Wherever a method is named below, the value is a machine-learned estimate of what it would give, not a calculation or measurement. Some random noise has been added.

If ML-predicted r2SCAN+rVV10 is used for the interface between Ni(111) and bixbyite-type Y2O3(110) containing S impurities at 6.3e14 cm⁻² (remark: this method failed a lab check: a work of adhesion's change between two substrates), the resulting work of separation after relaxation is 1.0 J/m².
The ML-predicted r2SCAN number for the interfacial work of separation of Cr(110) on Pd2Si(11-21) (Fe2P structure) with S at an areal density of 6.6 nm^-2 where the two meet (remark: not checked against measurements) is 0.7 J/m2.
The ML-predicted HSE06 prediction for the binding energy (drop in energy from two distant neutral defects to one neutral pair) of a defect pair in SiGe, ordered as zinc blende (the real alloy is random) with Cu substituting for Si next to Ca on the Ge sublattice is 2.2 eV.
The table lists the ML-predicted r2SCAN+rVV10 separation energy per unit area (after relaxation, impurity kept on the side that minimizes the energy) for Mo(110)/Co-ended FeSi-type CoSi(111) with an amount of C equivalent to 1/4 ML between film and substrate (remark: this method has passed no lab check, and failed one on pairs that react) as about 3.9 J/m2.
Property: work of separation (relaxed, with the impurity staying on whichever surface gives the lower energy); system: a film of Re(0001) on AlN(11-20) (wurtzite structure) with 8.7 atoms of Al per square nanometre at the interface (remark: this method failed its lab check); ML-predicted r2SCAN+rVV10 value: 2.63 J/m².
Method: ML-predicted HSE06; property: pair binding energy; structure: Ag occupying one Zn site next to a vacant In site in InGaZnO4 (remark: all defects neutral); value: 0.9 eV.
ML-predicted r2SCAN | an extra W atom between lattice sites where NiAs2 meets Ge(001) (remark: an idealized interface) | bulk-to-interface segregation energy | -3.1 eV
The table lists the ML-predicted HSE06 total association energy (energy released when the vacancy and all dopants come together, all species neutral) for the SbBe3V complex in germanium as 4.1 eV.
Checked the ML-predicted HSE06 pair binding energy (neutral charge states, negative if unbound) for one Cu atom in place of a host Ge atom next to a single Cu interstitial in SiGe, ordered as zinc blende (the real alloy is random) and got about 1.9 eV.
ML-predicted r2SCAN predicts the segregation energy (negative when the best interface site is more stable than a site inside the semiconductor) for one vanadium atom in an interstitial position where Al (fcc) meets Ge(111) (remark: an idealized interface) to be about -2.47 eV.
The ML-predicted r2SCAN number for the dopant segregation energy (best interface site relative to the semiconductor interior, negative if the interface is preferred) of the V3Pt/Si(111) interface with a single P atom replacing Si (remark: an idealized interface) is about -0.6 eV.
The ML-predicted HSE06 number for the binding energy of a single Zn interstitial as a nearest neighbour of Hf at an interstitial site in Sc2O3 (Ia-3) (remark: all defects neutral) is 0.5 eV.
The predicted binding energy for In0.5Ga0.5As, with In and Ga in alternate (001) planes (the real alloy is mostly random) containing one Mo atom in an interstitial position and a single Cd atom replacing Ga as nearest neighbours (remark: all defects neutral), using ML-predicted HSE06, is 1.5 eV.
The ML-predicted HSE06 prediction for the binding energy (neutral pair relative to its separate neutral parts, positive if bound) of an extra vanadium atom between lattice sites and a single Mo interstitial side by side in silicon is 1.0 eV.
Density functional theory with ML-predicted HSE06 puts the pairwise binding energy for a defect pair in anatase TiO2 with the Nb interstitial next to a vacancy on the O sublattice (remark: all defects neutral) at 0.05 eV.
With ML-predicted r2SCAN+rVV10, the work of adhesion (energy per area to part the interface into relaxed surfaces, leaving the impurity where the energy is lower) for the TiAl(101)/Pd-ended PdCoO2(0001) (delafossite structure) stack with 7.3e14 C atoms per square centimetre between the layers (remark: this method has passed no lab check, and failed one on pairs that react) is 4.8 J/m2.
What does ML-predicted HSE06 give for the complex binding energy (sum of the two neutral formation energies minus that of the neutral pair) of a complex of an interstitial Au atom and interstitial Co at nearest-neighbour separation in BN (F-43m)? 4.4 eV.
Within ML-predicted HSE06, the neutral-pair binding energy for the 1NN complex of Ge on the In sublattice with a single Hf interstitial in crystalline InGaZnO4, with Ga and Zn ordered in rows comes to about 0.7 eV.
